Approximate values from a learned model for known or invented materials (not calculations)

Task: estimate the ML-r2SCAN meta-GGA result for dilute-limit Ca incorporation in Ru [P6₃/mmc, No. 194].
Answer: enthalpy of dissolution of the solute from its elemental form 2.9 eV

Task: estimate the ML-r2SCAN+rVV10 result for a dilute Ti solute in Ge [R-3m].
Answer: enthalpy of dissolution of the solute from its elemental form 0.8 eV

Q: What does ML-r2SCAN meta-GGA give for dilute-limit Sc incorporation in Ir [P6₃/mmc, No. 194]?
A: The enthalpy of dissolution of the solute from its elemental form is -2.4 eV.

Task: estimate the ML-r2SCAN meta-GGA result for dilute-limit Si incorporation in body-centered cubic Nb.
Answer: enthalpy of dissolution of the solute from its elemental form -1.1 eV

Q: What does ML-r2SCAN meta-GGA give for dilute-limit Te incorporation in fcc Pd?
A: The enthalpy of dissolution of the solute from its elemental form is -0.8 eV.

Q: What does ML-r2SCAN meta-GGA give for dilute-limit Te incorporation in W [Pm3̄n, No. 223]?
A: The enthalpy of dissolution of the solute from its elemental form is 3.0 eV.

Task: estimate the ML-r2SCAN meta-GGA result for dilute-limit Mn incorporation in Ga [I4/mmm, No. 139].
Answer: enthalpy of dissolution of the solute from its elemental form -0.1 eV

Task: estimate the ML-r2SCAN meta-GGA result for a dilute Pd solute in Ta [Im-3m].
Answer: enthalpy of dissolution of the solute from its elemental form -0.7 eV